Within ML-r2SCAN+rVV10, Immm CsS(101) on Fd-3m C(110), fit 4 (remark: this method failed a lab check) is found to have a work of separation per unit area of 0.48 J/m2.
Within ML-r2SCAN with HSE06's shift, amorphous Si0.72Nb0.17B0.11O1.08N0.63 (remark: a learned potential made the glass; this method failed a lab check) is found to have an estimated Tauc optical gap of 3.57 eV.
Within ML-r2SCAN+rVV10, Ba3CoPt2 (Pnma) is found to have a G-modulus of 13.7 GPa.
BaH2O14P4Si (P-1) (at 300 K) was studied in ML-r²SCAN, where its kL (no isotope scattering) equals 2.57 W/m-K.
Within ML-r2SCAN with HSE06 band edges, AlAs(110) contacted by NbZn3 (remark: this method failed a lab check) is found to have an n-type Schottky barrier height of 0.89 eV.
FeHfIn5Zn (Pnma) was studied in ML-r²SCAN, where its Drude plasma energy ħΩ_p equals 3.06 eV.
Within ML-r2SCAN+rVV10, Na2PPd (Cmcm) is found to have a Drude plasma energy ħΩ_p of 3.29 eV.
CaCu2Mn3 (10-12) (P6/mmm) was studied in ML-r²SCAN, where its workfunction equals 3.51 eV.
InLa5Rh2Zn3 (10-11) (R-3m) was studied in ML-r²SCAN, where its workfunction equals 2.83 eV.
Within ML-r²SCAN, Cd2N4PbSi (010) (Pmn21) is found to have a F adsorption energy (r2SCAN) of 0.26 eV.
Within ML-r²SCAN, Hf2N9Ta3Th (Pnma) (temperature: 300) is found to have a direction-averaged phonon thermal conductivity of the isotopically pure crystal at 300 K from the Boltzmann transport equation with r2SCAN of 3.5 W/m-K.
Within ML-r2SCAN+rVV10, ML SnO contacted by Ti(10-10) is found to have an ideal work of separation (unrelaxed) of 2.79 J/m2.